ML-DD-r2SCANH with spin-orbit coupling predicts that Zn3Sb3W2N3O12 (P-6) has an estimated band gap of 4.1 eV.
ML-r2SCAN+rVV10 gives amorphous Lu69Ni31 oxide (remark: a learned potential made the glass) a Young's modulus of 113 GPa.
ML-r2SCAN predicts that a neutral O vacancy in Ba4 O12 Ru3 Sr1 (P6₃mc) (in the oxygen-rich limit) has a formation energy of 3.3 eV.
ML-r2SCAN+rVV10 gives a neutral O vacancy in Bi2HgO2 (P42/mcm) (O-rich) a formation energy of 2.6 eV.